Estimated by a model fitted to DFT

| Compound | Space group | System | Functional | Remark | Result |
|---|---|---|---|---|---|
| tungstenite (tungsten disulfide) | P63/mmc, No. 194 | defect pair of Y at the W position and a C interstitial | ML-predicted DFT-HSE06 | - | binding energy (positive if they attract) (Fermi level at the conduction band's bottom) 0.84 eV |
| hexagonal gallium nitride | - | defect pair of Li at the Ga position and Y at the Ga position | ML-DFT-HSE06 | - | binding energy (positive if they attract) (Li_Ga(-2) + Y_Ga(0) → Li_Ga–Y_Ga(-2)) 0.16 eV |
| monoclinic HfO2 | P21/c | As on O's site next to Sr on Hf's site | surrogate DFT-HSE06 | shallow levels aren't counted | transition level below conduction band (+3/+1) 3.44 eV |
| m-zirconia | - | defect pair of Sc at the Zr position and a vanadium interstitial | ML-predicted DFT-HSE06 | shallow levels aren't counted | transition level above valence band (+1/0) 3.46 eV |
| monoclinic ordered Hf0.5Zr0.5O2 | Pc, No. 7 | defect pair of Ga at the Hf position and a Cu interstitial, an ordered alloy | ML-estimated DFT-HSE06 | shallow levels aren't counted | transition level above valence band (+1/0) 2.66 eV |
| monoclinic gallium oxide | - | defect pair of Ba at the Ga position and Mo at the Ga position | ML-DFT-HSE06 | shallow levels aren't counted | transition level below conduction band (0/-1) 0.58 eV |
| 3C-silicon carbide | - | diffusion of Si-site Sc via Si vacancies, 1- charge state | estimated DFT-r2SCAN | - | migration barrier 4.44 eV |
| beta-silicon nitride | - | defect pair of Cd at the Si position and Te at the N position | surrogate DFT-HSE06 | - | binding energy (positive if they attract) (Cd_Si(0) + Te_N(+2) → Cd_Si–Te_N(+2)) 3.07 eV |
| diamond cubic Si | Fd-3m | Cl on Si's site next to interstitial Ni | ML-DFT-HSE06 | - | binding energy (positive if they attract) (Fermi level at the conduction band's bottom) 0.58 eV |
| α-alumina | R-3c, No. 167 | defect pair of La at the Al position and Li at the Al position | estimated DFT-HSE06 | - | binding energy (positive if they attract) (La_Al(0) + Li_Al(-1) → La_Al–Li_Al(-1)) 0.94 eV |
| ordered zinc-blende Si0.5Ge0.5 | - | Mn diffusing interstitially, 2+ charge state | surrogate DFT-r2SCAN | - | migration barrier 0.72 eV |
| monoclinic IGZO (InGaZnO4) | P2/m, No. 10 | defect pair of Al at the Zn position and Sc at the In position, an ordered alloy | ML-estimated DFT-HSE06 | - | binding energy (positive if they attract) (Al_Zn(+1) + Sc_In(0) → Al_Zn–Sc_In(+1)) 0.03 eV |
| zinc-blende indium phosphide | - | defect pair of Se at the P position and a Ni interstitial | ML-estimated DFT-HSE06 | - | binding energy (positive if they attract) (Se_P(+1) + Ni_i(0) → Se_P–Ni_i(+1)) 0.01 eV |
| zinc-blende aluminum arsenide | F-43m, No. 216 | defect pair of Sc at the Al position and a Cu interstitial | ML-estimated DFT-HSE06 | - | binding energy (positive if they attract) (Sc_Al(0) + Cu_i(-1) → Sc_Al–Cu_i(-1)) 0.3 eV |
| CaF2 | Fm-3m | La on Ca's site next to S on F's site | estimated DFT-HSE06 | - | binding energy (positive if they attract) (La_Ca(+1) + S_F(+1) → La_Ca–S_F(+2)) -0.21 eV |
| α-quartz silica | P3221, No. 154 | defect pair of Al at the Si position and Ga at the O position | ML-predicted DFT-HSE06 | - | binding energy (positive if they attract) (Fermi level at the conduction band's bottom) -1.5 eV |